* Ga8V (I4/mmm): ML-r²SCAN C_abs/V of a small sphere in water (700–1350 nm) 2.0 μm²/μm³
* tetragonal AlRh6TiZr4 (P4/mmm, #123): ML-r²SCAN C_abs/V of a small sphere in water (700–1350 nm) 6.1 μm²/μm³
* Ca2PtAg3Al4 (Ama2): ML-r²SCAN C_abs/V of a small sphere in water (700–1350 nm) 4.5 μm²/μm³
* tetragonal LaPdPt2 (P4/mmm, #123): ML-r²SCAN C_abs/V of a small sphere in water (700–1350 nm) 4.6 μm²/μm³
* ErScSi (Pnma): ML-r²SCAN C_abs/V of a small sphere in water (700–1350 nm) 5.5 μm²/μm³
* tetragonal AlHg2Sr3Ta3 (P-42m, #111): ML-r²SCAN C_abs/V of a small sphere in water (700–1350 nm) 5.8 μm²/μm³
* hexagonal GaYZr (P63/mmc, #194): ML-r²SCAN C_abs/V of a small sphere in water (700–1350 nm) 5.4 μm²/μm³
* tetragonal Cu9Sc2Sr (P4/mmm, #123): ML-r²SCAN C_abs/V of a small sphere in water (700–1350 nm) 5.7 μm²/μm³
* Ba25Al2In6B3Rh3 (I-42m): ML-r²SCAN C_abs/V of a small sphere in water (700–1350 nm) 7.3 μm²/μm³
* orthorhombic NY2Zn (Cmcm, #63): ML-r²SCAN C_abs/V of a small sphere in water (700–1350 nm) 7.6 μm²/μm³
* orthorhombic BaLaSi3Ti (Fmmm, #69): ML-r²SCAN C_abs/V of a small sphere in water (700–1350 nm) 5.5 μm²/μm³
* monoclinic Ag2In4Yb (P21/m, #11): ML-r²SCAN C_abs/V of a small sphere in water (700–1350 nm) 3.4 μm²/μm³
* trigonal LaP3Sc2 (P-3m1, #164): ML-r²SCAN C_abs/V of a small sphere in water (700–1350 nm) 4.4 μm²/μm³
* tetragonal MoTiZn6 (P4/mmm, #123): ML-r²SCAN C_abs/V of a small sphere in water (700–1350 nm) 6.4 μm²/μm³
* LaMgAgRu (F-43m): ML-r²SCAN C_abs/V of a small sphere in water (700–1350 nm) 4.8 μm²/μm³
* tetragonal Ca6Ir2Pt24Sn3 (I4mm, #107): ML-r²SCAN C_abs/V of a small sphere in water (700–1350 nm) 3.9 μm²/μm³
* orthorhombic Ca4Ni3Pd2V (Cmmm, #65): ML-r²SCAN C_abs/V of a small sphere in water (700–1350 nm) 5.5 μm²/μm³
* orthorhombic Ag5InSr6 (Immm, #71): ML-r²SCAN C_abs/V of a small sphere in water (700–1350 nm) 10 μm²/μm³
* tetragonal MgNb2Pd4Sn3 (P-4m2, #115): ML-r²SCAN C_abs/V of a small sphere in water (700–1350 nm) 5.7 μm²/μm³
* monoclinic MnPd6Zn5 (Pc, #7): ML-r²SCAN C_abs/V of a small sphere in water (700–1350 nm) 4.9 μm²/μm³
* rhombohedral Ba3Mg7Zn2 (R-3m, #166): ML-r²SCAN C_abs/V of a small sphere in water (700–1350 nm) 4.8 μm²/μm³
* orthorhombic In3Sc2Si2 (Cmmm, #65): ML-r²SCAN C_abs/V of a small sphere in water (700–1350 nm) 3.7 μm²/μm³
* rhombohedral In4IrRh2 (R-3m, #166): ML-r²SCAN C_abs/V of a small sphere in water (700–1350 nm) 5.9 μm²/μm³
* Hf2CoCuB2N2 (P-4m2): ML-r²SCAN C_abs/V of a small sphere in water (700–1350 nm) 6.2 μm²/μm³
* tetragonal Cu3La2Sb5 (P-4m2, #115): ML-r²SCAN C_abs/V of a small sphere in water (700–1350 nm) 6.1 μm²/μm³
* orthorhombic B10Hf3Y2Zn (Pbam, #55): ML-r²SCAN C_abs/V of a small sphere in water (700–1350 nm) 5.9 μm²/μm³
* La2Pd3Ga2 (C2/m): ML-r²SCAN C_abs/V of a small sphere in water (700–1350 nm) 5.8 μm²/μm³
* Sc2Ta12V3Si4 (Cmm2): ML-r²SCAN C_abs/V of a small sphere in water (700–1350 nm) 4.4 μm²/μm³
* orthorhombic La3Rh2Zn9 (Immm, #71): ML-r²SCAN C_abs/V of a small sphere in water (700–1350 nm) 4.5 μm²/μm³
* Sc2RuGe2 (C2/m): ML-r²SCAN C_abs/V of a small sphere in water (700–1350 nm) 5.5 μm²/μm³
* orthorhombic GaLa2Nb4Zn3 (Imm2, #44): ML-r²SCAN C_abs/V of a small sphere in water (700–1350 nm) 4.5 μm²/μm³
* orthorhombic Fe6Ga2Ni (Immm, #71): ML-r²SCAN C_abs/V of a small sphere in water (700–1350 nm) 5.0 μm²/μm³